{"compound": "ZrAl12Zn3", "space_group": "P4/mmm", "method": "ML-DFT (r2SCAN)", "shear modulus [GPa]": 37.0}
{"compound": "BiVSb14Te24", "space_group": "Cm", "method": "ML-r2SCAN+rVV10", "shear modulus [GPa]": 17.2}
{"compound": "Ga5P3Se3", "space_group": "Pmm2", "method": "ML-DFT (r2SCAN)", "shear modulus [GPa]": 37.0}
{"compound": "C9H10ClNO5S", "space_group": "P-1", "method": "ML-r2SCAN+rVV10", "shear modulus [GPa]": 6.1}
{"compound": "VBiCaBaS6", "space_group": "R3", "method": "ML-DFT (r2SCAN)", "shear modulus [GPa]": 15.9}
{"compound": "lacunar spinel V4AlS8", "space_group": "F-43m", "method": "ML-DFT (r2SCAN)", "shear modulus [GPa]": 50}
{"compound": "AlPd2Ga4Si", "space_group": "P-6m2", "method": "ML-DFT (r2SCAN)", "shear modulus [GPa]": 35.9}
{"compound": "AlMoTi4", "space_group": "Cmmm", "method": "ML-DFT (r2SCAN)", "shear modulus [GPa]": 59}
{"compound": "Ag3Ni5Mg3P4", "space_group": "Pmma", "method": "ML-DFT (r2SCAN)", "shear modulus [GPa]": 47.4}
{"compound": "PtInCo2", "space_group": "P-4m2", "method": "ML-DFT (r2SCAN)", "shear modulus [GPa]": 51}
{"compound": "MgHo2Ge2", "space_group": "P4/mbm", "method": "ML-DFT (r2SCAN)", "shear modulus [GPa]": 63}
{"compound": "ordered Cs6BeSi0.6Sn0.4Sb4", "space_group": "P-1", "method": "ML-DFT (r2SCAN)", "shear modulus [GPa]": 6.2}
{"compound": "Fe2LaBaO5", "space_group": "P4/mmm", "method": "ML-DFT (r2SCAN)", "shear modulus [GPa]": 73}
{"compound": "Al2SnPt2Rh", "space_group": "P6_3/mmc", "method": "ML-DFT (r2SCAN)", "shear modulus [GPa]": 66}
{"compound": "Cr3P2N2", "space_group": "P-3m1", "method": "ML-DFT (PBEsol)", "shear modulus [GPa]": 152}
{"compound": "AlYBaTe4", "space_group": "I-4", "method": "ML-r2SCAN+rVV10", "shear modulus [GPa]": 13.4}